| Crystal | Symmetry | System | Theory | Remark | Result |
|---|---|---|---|---|---|
| hexagonal InGaO3(0001)/rock-salt NaI(110), lattice match 3 | - | - | ML-r²SCAN+rVV10 | - | potential step due to the interface dipole 0.14 eV |
| O3 Sc4 Sr10 | I4/mmm | - | ML-r²SCAN+rVV10 | - | modulus of hydrostatic compression 31 GPa |
| Cl8 Ga3 H4 Li3 | P2 | - | ML-r2SCAN meta-GGA | - | effective mass of holes in the c direction 7.5 m_0 |
| ordered CdSnSb0.5P1.5 | P-3m1 | - | ML-r²SCAN+rVV10 and r²SCAN | - | highest polar longitudinal optical phonon frequency 331 1/cm |
| Y3Sc2N6 | I4/mmm | - | ML-r2SCAN meta-GGA | - | optical absorption per unit volume of a small spherical particle in water between 400 and 700 nm 11.3 μm²/μm³ |
| YRu2SiAs | P4/mmm | - | ML-r2SCAN meta-GGA | - | reflectance at a wavelength of 650 nm 44.1 % |
| Zr2VO4 | Fdd2 | at 300 K | ML-r²SCAN+U | - | ω at 90% κph accumulation 192 1/cm |
| Cu3Au(111) on SrF2(110) (fluorite structure) | - | - | ML-r²SCAN+rVV10 | this method failed a lab check | contact angle (CA) 136 deg |
| Cu1 Hf1 O1 Te1 | Cc | - | ML-r2SCAN meta-GGA | - | E_CB2 − E_CB1 0.25 eV |
| Ba2 N2 O12 Si6 Sr1 | P-3 | at a temperature of 300 K | ML-r2SCAN meta-GGA | - | heat-capacity-weighted anharmonic linewidth-to-frequency ratio in percent 1.72 |
| Lu2Nb3N | P4/nmm | - | ML-r2SCAN meta-GGA | - | interband ε2 at 3 eV 12.5 |
| Br6 Na3 Nd1 | R-3 | - | ML-r²SCAN+rVV10 | 4f levels left out | estimated ∂Eg/∂(ln V) 0.47 eV |
| Ca1 Cu1 Hg1 O4 Sr1 | I4/mmm | - | ML-r²SCAN shifted to the HSE06 gap | - | photovoltaic efficiency limit of a 0.5 μm film from direct optical transitions 3.6 % |
| YSc2Se | R-3m | - | ML-r2SCAN meta-GGA | - | reflectance at a wavelength of 450 nm 41.8 % |
| C1 F1 K1 S3 Zn1 | P-6c2 | - | ML-r²SCAN+rVV10 | - | net magnetic moment μ 0.000 μB per atom |
| Ni3 S4 Ti3 | I-43d | - | ML-r2SCAN meta-GGA | - | V/N 13.8 Å^3/atom |